{"compound": "amorphous Nb19Se81", "method": "ML-r2SCAN", "remark": "a learned potential made the glass", "low-frequency dielectric constant": 12.3}
{"compound": "NaLaGe(CN2)4", "space_group": "I-4, tetragonal", "method": "ML-r2SCAN", "electron band mass [m_e]": 2.19}
{"compound": "HfRu(110) (Pm-3m) contact on GaSb(111)A (F-43m)", "method": "ML-r2SCAN+rVV10 with HSE06 band edges", "remark": "this method failed a lab check", "Schottky barrier height for electrons [eV]": 0.51}
{"compound": "Mo3Al", "space_group": "Pm-3n", "system": "(110) surface", "method": "ML-RPBE", "RPBE adsorption energy of Cl [eV]": -1.79}
{"compound": "ZnSe0.875Te0.125/AlAs heterostructure, (001) orientation, at the in-plane lattice constant of GaAs", "method": "ML-HSE06 + SOC", "remark": "this method failed a lab check", "ΔEv (ZnSe0.875Te0.125 relative to AlAs) [eV]": -0.18}
{"compound": "ScHfIrZn", "space_group": "F-43m, cubic", "system": "single Ir ↔ Hf site swap, charge: 0", "method": "ML-r2SCAN", "defect formation energy E_form of a closely spaced antisite pair [eV]": 2.82}
{"compound": "crystalline HfN/amorphous SiO2", "method": "ML-r2SCAN", "remark": "a learned potential made the glass; this method failed a lab check", "effective work function [eV]": 4.72}
{"compound": "film of PbS(100) (Fm-3m) on Ca2SnO4(010) (Pbam)", "method": "ML-r2SCAN+rVV10", "remark": "this method failed a lab check", "W_sep [J m-2]": 1.05}
{"compound": "Sn4IrRhAu2", "space_group": "P-3m1, trigonal", "method": "ML-r2SCAN", "estimated band gap Eg [eV]": 0.00}
{"compound": "Hf5Ge4", "space_group": "Pnma, orthorhombic", "method": "ML-PBEsol", "resistivity ρ at 300 K [μΩ cm]": 86}
{"compound": "Ba3Sc4O9", "space_group": "P-3m1, trigonal", "system": "(10-11) slab", "method": "ML-r2SCAN", "surface energy per unit area [J m-2]": 1.13}
{"compound": "Y3GaS", "space_group": "P2_1/m, monoclinic", "method": "ML-r2SCAN", "resistivity ρ at 300 K [μΩ cm]": 104}
{"compound": "single-layer TiS3 on a PdTe2 electrode", "method": "ML-r2SCAN+rVV10 with HSE06 band edges", "remark": "this method failed a lab check", "Schottky barrier height for electrons [eV]": 0.34}
{"compound": "Ba2TiSi2O8(100) (P4bm) on a SrSe(100) (Fm-3m) substrate", "method": "ML-r2SCAN+rVV10 with HSE06 band edges", "ΔEv (Ba2TiSi2O8 relative to SrSe) [eV]": -3.18}
{"compound": "KPO2NH", "space_group": "R-3", "system": "(0001) surface", "method": "ML-r2SCAN", "E_vac − E_VBM [eV]": 5.09}
{"compound": "C20H14Br4N6O6", "space_group": "P-1, triclinic", "system": "O vacancy diffusion, ion charge: -2, path: the easiest", "method": "ML-r2SCAN+U on a learned potential's paths", "activation barrier for hopping [eV]": 0.95}
{"compound": "amorphous SiO2/HfO2 with a mixed-oxide dipole layer (50% Ra, 50% Zr)", "method": "ML-r2SCAN", "remark": "a learned potential made the glass; this method failed a lab check; the HfO2 is largely crystalline", "ΔVT [V]": -0.739}
{"compound": "Ti2Rh5Ge", "space_group": "Pbam", "method": "ML-r2SCAN", "modulus of rigidity (G) [GPa]": 104}
{"compound": "Hf3ZrSe3SO16", "space_group": "P-1, triclinic", "method": "ML-r2SCAN+U", "estimated band gap Eg [eV]": 4.21}
{"compound": "P4132 Ta3Al2C(110) on C2/c Y2GeO5(20-1), fit 3", "method": "ML-r2SCAN+rVV10 with HSE06 band edges", "remark": "this method failed a lab check", "Schottky barrier height for electrons [eV]": 1.30}
{"compound": "K2ZnSiSe2S2", "space_group": "C2", "system": "K vacancy, in the growth that favours it most", "method": "ML-r2SCAN with HSE06 band edges", "remark": "further charges may be stable", "ΔHf (EF = E_VBM + Eg/2) [eV]": -0.07}
{"compound": "Rb4Hf3B2Se2S15", "space_group": "P3, trigonal", "system": "(0001) slab", "method": "ML-r2SCAN+rVV10", "surface energy per unit area [J m-2]": 0.20}
{"compound": "ZrV2CuAg2Sn16", "space_group": "Amm2, orthorhombic", "method": "ML-r2SCAN", "formation energy [eV atom⁻¹]": 0.02}
{"compound": "Al6Cr3Cu2PtRh8", "space_group": "P-1, triclinic", "method": "ML-r2SCAN", "plasma energy ħω_p [eV]": 2.11}
{"compound": "Li2BaTe2", "space_group": "Pnma, orthorhombic", "method": "ML-HSE06", "estimated band gap Eg [eV]": 2.42}
{"compound": "Y2Ag3ScS6", "space_group": "C2/m, monoclinic", "method": "ML-r2SCAN+rVV10", "modulus of rigidity (G) [GPa]": 16.8}
{"compound": "CsHf2TlAt2S6", "space_group": "I-4, tetragonal", "method": "ML-r2SCAN", "formation energy [eV atom⁻¹]": -1.14}
{"compound": "Mo3Pd/amorphous SiO2", "method": "ML-r2SCAN", "remark": "a learned potential made the glass; this method failed a lab check", "effective work function [eV]": 4.21}
{"compound": "Hf3Zr/amorphous ZrO2", "method": "ML-r2SCAN", "remark": "a learned potential made the glass", "unrelaxed W_sep [J m-2]": 4.36}
{"compound": "Gd4Ti3O12", "space_group": "Pbcn", "method": "ML-HSE06", "estimated band gap Eg [eV]": 4.76}
{"compound": "Mn2Al4Ga2Si10BP", "space_group": "R-3m, rhombohedral", "system": "(01-12) slab", "method": "ML-r2SCAN", "surface energy per unit area [J m-2]": 1.25}
{"compound": "SiBi8TeRu2Cl6", "space_group": "P1, triclinic", "method": "ML-HSE06", "estimated band gap Eg [eV]": 1.43}